Provenance: each value below was estimated by a machine-learned model emulating the named method, and none was calculated or measured. Some random noise has been added.

The table lists the ML-HSE06 E$_{bind}$ for neutral pair from neutral constituents (positive = bound) for the Al$_{i}$–Ba$_{C}$ pair in diamond (C) as about 4.3 eV.
Using ML-HSE06, we find that the binding energy for neutral pair from neutral constituents (energy cost of separating the pair) for Pd_{Si}–O_{i} in Si is 0.58 eV.
The entry for Hf on Ge's site next to Zr on Si's site in zinc-blende SiGe (F-43m, an ordered alloy) records the ML-HSE06 complex binding energy for neutral pair from neutral constituents (energy cost of separating the pair) as about 1.91 eV.
For the association energy (positive means attraction) for neutral defects for Ca on Zn's site next to interstitial Co in zinc-blende ZnS (F-43m), the ML-HSE06 value is 0.3 eV.
